Estimated by a model fitted to DFT

The indium–tellurium complex (In(Hf)–Te(O)) in HZO (HfZrO4) (space group Pc, no. 7) (alloy in an ordered configuration) was studied in ML-predicted HSE06 hybrid DFT, where its E_b (In(Hf)⁻ + Te(O)²⁺ -> (In(Hf)-Te(O))⁺, isolated defects minus complex) equals 0.95 eV.
Within estimated HSE06 hybrid DFT, the gold–manganese complex (Au(Si)–Mn(Si)) in diamond cubic silicon (space group Fd-3m, no. 227) (remark: shallow levels aren't counted) is found to have a (0/+) level relative to the valence band maximum of 0.09 eV.
Co(i) diffusion in orthorhombic disilicon dinitride oxide (+2 charge state) was studied in ML-estimated HSE06 hybrid DFT, where its migration barrier equals 0.37 eV.
The beryllium–lithium complex (Be(Al)–Li(i)) in wurtzite aluminum nitride was studied in estimated HSE06 hybrid DFT, where its E_b (Be(Al)⁰ + Li(i)⁺ -> (Be(Al)-Li(i))⁺, isolated defects minus complex) equals 0.47 eV.
Within ML-predicted HSE06 hybrid DFT, the chlorine–phosphorus complex (Cl(C)–P(C)) in beta-silicon carbide is found to have an E_b (Cl(C)⁺ + P(C)⁺ + e⁻ -> (Cl(C)-P(C))⁺, isolated defects minus complex) of -0.25 eV.
A vacancy of As next to interstitial F in zinc-blende GaAs (space group F-43m) was studied in ML-predicted HSE06 hybrid DFT (remark: shallow levels aren't counted), where its (0/2+) level relative to the valence band maximum equals 0.27 eV.
The potassium–copper complex (K(Si)–Cu(i)) in low quartz (silicon dioxide) was studied in surrogate HSE06 hybrid DFT (remark: shallow levels aren't counted), where its (0/+) level's depth below the conduction band minimum equals 5.74 eV.
Within ML-HSE06 hybrid DFT, C on O's site next to Sr on Ge's site in α-quartz GeO2 (space group P3121) is found to have an E_b (C(O)⁰ + Sr(Ge)⁰ -> (C(O)-Sr(Ge))⁰, isolated defects minus complex) of 4.22 eV.
Diffusion of the Be(Ca)-V(Ca) complex in fluorite-type calcium fluoride (-2 charge state) was studied in ML-estimated r2SCAN meta-GGA, where its migration barrier equals 1.25 eV.
Within surrogate HSE06 hybrid DFT, the manganese–phosphorus complex (Mn(Ga)–P(N)) in wurtzite gallium(III) nitride (space group P6_3mc, no. 186) (remark: shallow levels aren't counted) is found to have a (+/2+) level's depth below the conduction band minimum of 2.73 eV.
Within ML-estimated HSE06 hybrid DFT, the vacancy–lithium complex (V(O)–Li(i)) in α-aluminium oxide (space group R-3c, no. 167) is found to have an E_b (neutral defects, isolated defects minus complex) of 2.6 eV.
Interstitial vanadium diffusion in zinc-blende cadmium telluride (+2 charge state) was studied in ML-r2SCAN meta-GGA, where its migration barrier equals 1.03 eV.
C on N's site next to Zr on B's site in h-BN (space group P63/mmc) was studied in ML-HSE06 hybrid DFT (remark: shallow levels aren't counted), where its (2−/−) level relative to the valence band maximum equals 5.48 eV.
Ge on In's site next to P on Zn's site in InGaZnO4 (space group P2/m) (an ordered alloy) was studied in ML-predicted HSE06 hybrid DFT, where its E_b (Ge(In)⁺ + P(Zn)⁺ -> (Ge(In)-P(Zn))²⁺, isolated defects minus complex) equals -0.21 eV.
Within surrogate HSE06 hybrid DFT, the calcium–niobium complex (Ca(Sn)–Nb(Sn)) in rutile stannic oxide (remark: shallow levels aren't counted) is found to have a (0/+) level relative to the valence band maximum of 0.46 eV.
Diffusion of the Zr(B)-V(B) complex in zinc-blende boron arsenide (-2 charge state) was studied in ML-r2SCAN meta-GGA, where its migration barrier equals 3.78 eV.
The niobium–hydrogen complex (Nb(La)–H(i)) in rhombohedral lanthanum aluminum oxide (space group R-3c, no. 167) was studied in ML-estimated HSE06 hybrid DFT (remark: shallow levels aren't counted), where its (+/2+) level relative to the valence band maximum equals 3.49 eV.
N on O's site next to interstitial vanadium (V, which isn't a vacancy) in monoclinic HfO2 (space group P21/c) was studied in surrogate HSE06 hybrid DFT (remark: shallow levels aren't counted), where its (2+/4+) level relative to the valence band maximum equals 0.93 eV.
Be on Al's site next to Ca on Al's site in zinc-blende AlAs (space group F-43m) was studied in ML-predicted HSE06 hybrid DFT, where its E_b (Be(Al)⁻ + Ca(Al)⁰ -> (Be(Al)-Ca(Al))⁻, isolated defects minus complex) equals 0.29 eV.
Within ML-HSE06 hybrid DFT, the bromine–carbon complex (Br(N)–C(N)) in β-silicon nitride (remark: shallow levels aren't counted) is found to have a (−/+) level relative to the valence band maximum of 3.92 eV.
Within ML-r2SCAN meta-GGA, N(i) diffusion in monoclinic zirconium oxide (+1 charge state) is found to have a migration barrier of 2.26 eV.
Diffusion of the Fe(Ti)-V(Ti) complex in anatase titania (neutral) was studied in ML-predicted r2SCAN meta-GGA, where its migration barrier equals 2.38 eV.
I on O's site next to Si on La's site in hexagonal La2O3 (space group P-3m1) was studied in ML-predicted HSE06 hybrid DFT (remark: shallow levels aren't counted), where its (0/2+) level relative to the valence band maximum equals 4.46 eV.
Within surrogate r2SCAN meta-GGA, Si migration by the interstitial mechanism in ZnSe (space group F-43m) (zinc-blende, charge -2) is found to have a migration barrier of 0.95 eV.